Estimated by a model fitted to DFT

TiSe2(0001) (P-3m1)/YCu5(10-10) (P6/mmm) interface by estimated r²SCAN+rVV10 → work of separation per unit area 2 J/m2
TiC(100) (Fm-3m)/RuSb2(101) (Pnnm) interface by estimated r²SCAN+rVV10 (remark: this method failed a lab check: work of separation) → work of separation per unit area 1.8 J/m2
Bi2Ru2O7(100) (Fd-3m)/Ta3Al2C(100) (P4_132) interface by estimated r²SCAN+rVV10 → work of separation per unit area 4.7 J/m2
TaB(111) (Cmcm)/Ti3Al(20-21) (P6_3/mmc) interface by estimated r²SCAN+rVV10 → work of separation per unit area 4.6 J/m2
BaCO3(001) (Pnma)/ZrO2(111) (Fm-3m) interface by estimated r²SCAN+rVV10 → work of separation per unit area 0.4 J/m2
Cr(100) (Im-3m)/SrCl2(111) (Fm-3m) interface by estimated r²SCAN+rVV10 (remark: this method failed a lab check: work of separation) → work of separation per unit area 0.4 J/m2
LaH2(110) (Fm-3m)/ZnSnP2(110) (I-42d) interface by estimated r²SCAN+rVV10 (remark: this method failed a lab check: work of separation) → work of separation per unit area 2.1 J/m2
Mo3B2(110) (P4/mbm)/RbO(011) (Immm) interface by estimated r²SCAN+rVV10 (remark: this method failed a lab check: work of separation) → work of separation per unit area 0.7 J/m2
Bi2Ir2O7(111) (Fd-3m)/Ni2In3(0001) (P-3m1) interface by estimated r²SCAN+rVV10 → work of separation per unit area 1.6 J/m2
Ag(100) (Fm-3m)/La(100) (Fm-3m) interface by estimated r²SCAN+rVV10 → work of separation per unit area 2 J/m2
KPrS2(10-14) (R-3m)/ZnSnAs2(110) (I-42d) interface by estimated r²SCAN+rVV10 → work of separation per unit area 0.5 J/m2
LaPb3(100) (Pm-3m)/SrMoO4(001) (I4_1/a) interface by estimated r²SCAN+rVV10 (remark: this method failed a lab check: work of separation) → work of separation per unit area 0.7 J/m2